Estimated by a model fitted to DFT

Task: estimate the estimated r²SCAN+rVV10 result for P4/nmm AgLaOS(001) on Pnma AlO2H(100).
Answer: work of separation (WoS) 0.62 J m⁻²

Task: estimate the estimated r²SCAN+rVV10 result for PdSb$_{2}$(111) on a Te$_{2}$O$_{5}$(100) substrate (remark: this method failed a lab check: work of separation).
Answer: work of separation (WoS) 1.78 J m⁻²

Task: estimate the estimated r²SCAN+rVV10 result for Fd-3m LiGa(111) on Pm-3n Nb3Au(100).
Answer: work of separation (WoS) 2.32 J m⁻²

Task: estimate the estimated r²SCAN+rVV10 result for Ca$_{3}$SnO(100) on a Ba$_{2}$PbO$_{4}$(001) substrate.
Answer: work of separation (WoS) 1.23 J m⁻²

Task: estimate the estimated r²SCAN+rVV10 result for LaMg$_{3}$(111) on a BeO$_{2}$H$_{2}$(101) substrate (remark: this method failed a lab check: work of separation).
Answer: work of separation (WoS) 0.7 J m⁻²

Q: What does estimated r²SCAN+rVV10 give for Nb$_{3}$Pt(110) on an AlB$_{2}$(10$\bar{1}$1) substrate?
A: The work of separation (WoS) is 4.29 J m⁻².

Q: What does estimated r²SCAN+rVV10 give for BeSiN$_{2}$(100) on a HfSiO$_{4}$(110) substrate?
A: The work of separation (WoS) is 1.23 J m⁻².

Q: What does estimated r²SCAN+rVV10 give for P21/c Ca3WO6(001) on P63mc InN(10-10)?
A: The work of separation (WoS) is 1.55 J m⁻².

Task: estimate the estimated r²SCAN+rVV10 result for ErMg(110) on a KLaO$_{2}$(10$\bar{1}$4) substrate (remark: this method failed a lab check: work of separation).
Answer: work of separation (WoS) 0.93 J m⁻²

Q: What does estimated r²SCAN+rVV10 give for I4/mmm SrGa4(103) on I222 Ag2BaSnS4(010) (remark: this method failed a lab check: work of separation)?
A: The work of separation (WoS) is 0.83 J m⁻².

Task: estimate the estimated r²SCAN+rVV10 result for TiSi$_{2}$(010) [Fddd] on an YOF(0001) substrate (remark: this method failed a lab check: work of separation).
Answer: work of separation (WoS) 0.61 J m⁻²

Task: estimate the estimated r²SCAN+rVV10 result for NbSi$_{2}$(10$\bar{1}$0) on a TiSi$_{2}$(010) [Cmcm] substrate.
Answer: work of separation (WoS) 3.44 J m⁻²

Task: estimate the estimated r²SCAN+rVV10 result for Nb(110) on a V$_{5}$Si$_{3}$(101) substrate.
Answer: work of separation (WoS) 4.36 J m⁻²

Q: What does estimated r²SCAN+rVV10 give for Nb$_{4}$O$_{5}$(101) on an Y$_{5}$Ge$_{3}$(10$\bar{1}$0) substrate?
A: The work of separation (WoS) is 3.26 J m⁻².

Task: estimate the estimated r²SCAN+rVV10 result for Ba$_{2}$Nb$_{5}$O$_{9}$(001) on a TmOI(001) substrate (remark: this method failed a lab check: work of separation).
Answer: work of separation (WoS) 0.79 J m⁻²

Task: estimate the estimated r²SCAN+rVV10 result for P-43m Cu3TaTe4(110) on Pnma LaYO3(100).
Answer: work of separation (WoS) 0.9 J m⁻²

Task: estimate the estimated r²SCAN+rVV10 result for Bi$_{2}$O$_{3}$(010) on a Hf$_{2}$N$_{2}$S(01$\bar{1}$1) substrate.
Answer: work of separation (WoS) 0.67 J m⁻²

Task: estimate the estimated r²SCAN+rVV10 result for SrSnO$_{3}$(010) on an AlGaAs$_{2}$(100) [zincblende (110)] substrate.
Answer: work of separation (WoS) 1.95 J m⁻²

Q: What does estimated r²SCAN+rVV10 give for In(110) on a Sn(100) substrate?
A: The work of separation (WoS) is 0.93 J m⁻².

Q: What does estimated r²SCAN+rVV10 give for Pd(110) on a CuS$_{2}$(110) substrate?
A: The work of separation (WoS) is 2.79 J m⁻².

Q: What does estimated r²SCAN+rVV10 give for P63/mmc MnSb(10-11) on P-62m TaN(10-11)?
A: The work of separation (WoS) is 2.14 J m⁻².

Q: What does estimated r²SCAN+rVV10 give for P21/m Ir4Si5(001) on C2/m AlNbO4(20-1) (remark: this method failed a lab check: work of separation)?
A: The work of separation (WoS) is 0.82 J m⁻².

Task: estimate the estimated r²SCAN+rVV10 result for TiIr$_{3}$(111) on a ScRh$_{3}$(111) substrate.
Answer: work of separation (WoS) 5.38 J m⁻²

Q: What does estimated r²SCAN+rVV10 give for RuO$_{2}$(101) on a TiW(100) [bcc (100)] substrate?
A: The work of separation (WoS) is 5.22 J m⁻².